TmNiB2 in Amm2, Ni and Tm on each other's sites, charge: 0 by ML-r2SCAN => swap energy ΔE_swap for two nearby atoms 5.83 eV
LiGa3Si3S8 in P-42m, Li and Si on each other's sites, charge: 0 by ML-r2SCAN => swap energy ΔE_swap for two nearby atoms 1.40 eV
Li3Mn2US6 in C2/m, Li and Mn on each other's sites, charge: 0 by ML-r²SCAN+rVV10 => swap energy ΔE_swap for two nearby atoms 0.09 eV
CuGa3O6 in R-3, O and Ga on each other's sites, charge: 0 by ML-r2SCAN => swap energy ΔE_swap for two nearby atoms 7.88 eV
cubic intermetallic ScCuAgIn in #216, silver–copper anti-site defect pair, charge: 0 by ML-r2SCAN => swap energy ΔE_swap for two nearby atoms 0.06 eV
monoclinic CaMgCdTe3 (calcium magnesium cadmium telluride) in #9, tellurium–magnesium anti-site defect pair, charge: 0 by ML-r²SCAN+rVV10 => swap energy ΔE_swap for two nearby atoms 3.42 eV
cubic CaZn3S4 (calcium zinc sulfide) in #215, calcium–zinc anti-site defect pair, charge: 0 by ML-r2SCAN => swap energy ΔE_swap for two nearby atoms 0.50 eV
trigonal intermetallic La6Co2Ni in #162, cobalt–nickel anti-site defect pair, charge: 0 by ML-r2SCAN => swap energy ΔE_swap for two nearby atoms -0.02 eV
cubic triiron silicide (Fe3Si) in #223, iron–silicon anti-site defect pair, charge: 0 by ML-r2SCAN => swap energy ΔE_swap for two nearby atoms 1.43 eV
hexagonal intermetallic ZrNi5 in #191, nickel–zirconium anti-site defect pair, charge: 0 by ML-r2SCAN => swap energy ΔE_swap for two nearby atoms 3.02 eV
cubic Tl7Cu36Se22 (thallium copper selenide) in #225, copper–thallium anti-site defect pair, charge: 0 by ML-r²SCAN+rVV10 => swap energy ΔE_swap for two nearby atoms 1.81 eV
rhombohedral intermetallic YMgRh3Zn in #160, yttrium–rhodium anti-site defect pair, charge: 0 by ML-r2SCAN => swap energy ΔE_swap for two nearby atoms 2.24 eV
HfRuGe in P-62m, Ru and Hf on each other's sites, charge: 0 by ML-r2SCAN => swap energy ΔE_swap for two nearby atoms 2.57 eV
tetragonal intermetallic ScAu2 in #139, gold–scandium anti-site defect pair, charge: 0 by ML-r2SCAN => swap energy ΔE_swap for two nearby atoms 3.01 eV
FeAgGa in P4/nmm, Ag and Fe on each other's sites, charge: 0 by ML-r2SCAN => swap energy ΔE_swap for two nearby atoms 0.49 eV
cubic CoSi3 (cobalt silicide) in #204, silicon–cobalt anti-site defect pair, charge: 0 by ML-r2SCAN => swap energy ΔE_swap for two nearby atoms 2.82 eV
tetragonal Mg30CdZnO32 (magnesium cadmium zinc oxide) in #123, cadmium–magnesium anti-site defect pair, charge: 0 by ML-r2SCAN => swap energy ΔE_swap for two nearby atoms -0.23 eV
hexagonal intermetallic AuIrPb in #190, iridium–lead anti-site defect pair, charge: 0 by ML-r2SCAN => swap energy ΔE_swap for two nearby atoms 1.84 eV
monoclinic TlAg47S24 (thallium silver sulfide) in #6, silver–sulfur anti-site defect pair, charge: 0 by ML-r2SCAN => swap energy ΔE_swap for two nearby atoms 1.62 eV
orthorhombic Sr6SbS4 in #63, sulfur–strontium anti-site defect pair, charge: 0 by ML-r2SCAN => swap energy ΔE_swap for two nearby atoms 5.75 eV
tetragonal LaPt5Ge (lanthanum platinum germanide) in #123, lanthanum–platinum anti-site defect pair, charge: 0 by ML-r2SCAN => swap energy ΔE_swap for two nearby atoms 3.54 eV
orthorhombic MoRhSb (molybdenum rhodium antimonide) in #62, rhodium–molybdenum anti-site defect pair, charge: 0 by ML-r2SCAN => swap energy ΔE_swap for two nearby atoms 1.12 eV
tetragonal intermetallic Ni3Cd2Al2 in #139, aluminum–nickel anti-site defect pair, charge: 0 by ML-r2SCAN => swap energy ΔE_swap for two nearby atoms 1.31 eV
Li8Mn3Ti4O15 in Cmc21, Mn and Li on each other's sites, charge: 0 by ML-r²SCAN+U => swap energy ΔE_swap for two nearby atoms 0.50 eV